Estimates, from a fitted model

Columns: ML-estimated bandgap [eV]; ML-estimated melting point [K]
FeGeN2 = 1.6, 1666
RbCl0.98F0.02 = 8.4, 955
BiV2LaO8 = 2.6, 1465
InHg4As0.52Br5.48 = 2.3, 571
V2Ba2S2O11 = 2.3, 1374
ScIn3O6 = 3.5, 2295
In0.06Ga0.94P = 2.2, 1542
P2_1/c InO6Re0.2Sb0.8Sr2 = 2.8, 1949
TiNa2S3 = 1.8, 1048
Ag2F8Se3 = 3.2, 486
Ba0.98Pb0.02SF = 2.5, 1317
NaBr0.8O3Cl0.2 = 5.7, 626
BiCsSe6 = 1.2, 757
Rb2SnI0.92Al0.08Br5 = 2.0, 732
RbNdNa2Se3 = 2.6, 1202
Hg2Sn3InTmS8 = 1.5, 1053
Rb2Pb0.03Sn0.97Br6 = 2.8, 818
Hg3Ga8MgTe16 = 1.3, 1004
Gd0.1Nd1.9HfS5 = 1.6, 1883
P6_3mc BaPGaO = 2.0, 1543
Cu2.05Mn0.98Sn0.99Se3.84S0.16 = 1.2, 1024
Ti0.92Si0.08O2 = 3.3, 1843
Ge0.3Si0.7S2 = 3.5, 1187
Pnnm Ni4RbP3O12 = 4.3, 1623
F6Gd2Mg = 3.1, 1382
HfS1.95Se0.05 = 1.9, 1753
Al0.45Cd0.55Sb0.47Te0.53 = 1.8, 1177
Ca2Dy0.85Ho0.15NbO6 = 4.0, 2456
P6_3mc Zn0.29Cd0.71S = 2.7, 1612
GeRu2O6 = 0.63, 1511
Pr0.01Bi0.99AsO4 = 3.5, 1215
Ca3BiS3F3 = 1.8, 1377